Estimates for ideal, clean interfaces

[ML-r²SCAN+rVV10] P63/mmc Lu(10-11)/C2/m TiO(201) interface: ideal work of separation = 2.58 J/m2
[ML-r²SCAN+rVV10] Pd(111) on V-ended V3Si(111) (A15 structure) (remark: this method has passed no lab check, and failed one on pairs that react): ideal work of separation = 4.61 J/m2
[ML-r²SCAN+rVV10] Fm-3m Ac(111) on P63mc CdS(10-10) (remark: this method failed a lab check: work of separation): ideal work of separation = 1.56 J/m2
[ML-r²SCAN+rVV10] Fm-3m Ag(100)/P63/mcm Zr5Al3C(0001) interface: ideal work of separation = 2.57 J/m2
[ML-r²SCAN+rVV10] P63/mmc Ti2AlC(0001)/P4/nmm TmOI(001) interface (remark: this method failed a lab check: work of separation): ideal work of separation = 1.09 J/m2
[ML-r²SCAN+rVV10] R-3m Sb(0001) on Cmcm V2B3(111): ideal work of separation = 1.13 J/m2
[ML-r²SCAN+rVV10] P42/mnm IrO2(101)/Fm-3m ZrN(100) interface: ideal work of separation = 3.89 J/m2
[ML-r²SCAN+rVV10] Pm-3m HfIr3(111)/R-3m Ti5Al2C3(0001) interface: ideal work of separation = 5.63 J/m2
[ML-r²SCAN+rVV10] Pm-3m TiRe(110) on Imma Zn2SnO4(100) [spinel (110)] (remark: this method failed a lab check: work of separation): ideal work of separation = 2.87 J/m2
[ML-r²SCAN+rVV10] Pnma PtGe(001)/Pnma SrNbO3(010) interface: ideal work of separation = 1.66 J/m2
[ML-r²SCAN+rVV10] P63/mmc Re(0001) on F-43m InSb(110) (remark: this method failed a lab check: work of separation): ideal work of separation = 1.99 J/m2
[ML-r²SCAN+rVV10] Pm-3m HoHg(100)/Pm-3m Na3OCl(100) interface (remark: this method failed a lab check: work of separation): ideal work of separation = 2.02 J/m2